These calculated values have been blurred a little, so none is exact

Q: What does approximate HSE give for substitutional C on the O site in hafnium dioxide (Pca2_1, no. 29)?
A: The trap level Et − Ev (2+/3+) is 2.48 eV.

Task: estimate the approximate HSE result for an oxygen divacancy in m-zirconium oxide.
Answer: trap level Et − Ev (0/+) 3.65 eV

Task: estimate the approximate HSE result for substitutional Al on the Zn site complexed with substitutional Al on the Zn site in zinc-blende ZnSe (F-43m, no. 216) (remark: at or just beyond a band edge in HSE06).
Answer: trap level Et − Ev (0/2+) 2.59 eV

Task: estimate the approximate HSE result for substitutional Ga on the Si site complexed with substitutional Hf on the Si site in alpha-quartz silicon dioxide (P3_221, no. 154) (remark: Ga_Si–Hf_Si(0) has rearranged away from the named sites; Ga_Si–Hf_Si(-1) is lower with its parts further apart).
Answer: trap level Et − Ev (−/0) 1.88 eV

Q: What does approximate HSE give for substitutional Ga on the Al site complexed with interstitial H in 2H-aluminium nitride?
A: The trap level Et − Ev (−/+) is 2.97 eV.

Q: What does approximate HSE give for Pt on a lattice site complexed with Te on a lattice site in diamond cubic elemental silicon (Fd-3m, no. 227)?
A: The trap level Et − Ev (0/+) is 0.39 eV.

Q: What does approximate HSE give for substitutional Fe on the Ga site complexed with substitutional Zr on the Ga site in beta-gallia?
A: The trap level Et − Ev (0/+) is 3.52 eV.

Task: estimate the approximate HSE result for substitutional Hf on the La site complexed with a missing O atom in hexagonal lanthanum(III) oxide (P-3m1, no. 164).
Answer: trap level Et − Ev (+/2+) 3.83 eV

Q: What does approximate HSE give for P on a lattice site complexed with P on a lattice site in carbon (Fd-3m, no. 227) (remark: P_C–P_C(-1) has rearranged away from the named sites; the host may rearrange around P_C–P_C(-1); P_C–P_C(-2) has rearranged away from the named sites; the host may rearrange around P_C–P_C(-2))?
A: The trap level Et − Ev (2−/−) is 4.52 eV.

Task: estimate the approximate HSE result for substitutional La on the Zr site complexed with a missing O atom in ordered Hf0.5Zr0.5O2 (Pc, no. 7) (alloy with ordered site occupancy).
Answer: trap level Et − Ev (3−/−) 5.3 eV

Task: estimate the approximate HSE result for Cl on Se's site next to interstitial H in 2H-WSe2 (P63/mmc).
Answer: trap level Et − Ev (−/0) 1.84 eV

Q: What does approximate HSE give for substitutional O on the C site complexed with a missing C atom in 4H-carborundum (P6_3mc, no. 186)?
A: The trap level Et − Ev (0/+) is 1.51 eV.

Q: What does approximate HSE give for substitutional Ti on the Mg site complexed with interstitial H in rock-salt magnesia?
A: The trap level Et − Ev (+/2+) is 3.76 eV.

Task: estimate the approximate HSE result for Zn on Ga's site next to a vacancy of Ga in zinc-blende GaP (F-43m) (remark: Zn_Ga–v_Ga(-1) can rearrange into a lower defect; the host may rearrange around Zn_Ga–v_Ga(-1); the host may rearrange around Zn_Ga–v_Ga(-2); Zn_Ga–v_Ga can rearrange into a lower defect).
Answer: trap level Et − Ev (2−/−) 1.46 eV

Task: estimate the approximate HSE result for C on O's site next to a vacancy of O in α-Al2O3 (R-3c).
Answer: trap level Et − Ev (−/0) 4.83 eV